Approximate values: calculated results with some random noise added.

As for As on N's site next to Sn on Ga's site in wurtzite GaN (P63mc), the lowest total energy found for defects 4.54 Å apart minus that of the nearest pair in the +1 charge state with approximate DFT (r2SCAN) comes out at -0.17 eV.
The short answer is that the approximate hybrid DFT (HSE06) complex binding energy (neutral pair from neutral constituents, positive means attraction) for Ba at the Hf position adjacent to Ca at the Hf position in baddeleyite-type HfO2 (remark: the host may rearrange around Ba_Hf–Ca_Hf(0); the host may rearrange around Ba_Hf(0); the host may rearrange around Ca_Hf(0)) is about 0.76 eV.
For reference, the approximate hybrid DFT (HSE06) complex binding energy ((Ta_Hf-Zr_Hf)[0] formed from Ta_Hf[0] + Zr_Hf[0], positive means attraction) for Ta at the Hf position adjacent to Zr at the Hf position in HfO2 (Pca21, orthorhombic) is 0.23 eV.
Approximate r2SCAN+rVV10 with HSE06 band edges | the cubic Lu2Ti2O7(100)/orthorhombic ZrO2(100) heterojunction | valence-band offset (film minus the substrate) | -0.45 eV
We consider a substitutional Sn impurity (Ge or Si site) at the Ge-on-Si(001) interface (1.69×10¹⁴ cm⁻²), for which the approximate hybrid DFT (HSE06) dopant energy on the Ge lattice site in the second Ge atomic layer from the interface, relative to the primary interface site is about 0.02 eV.
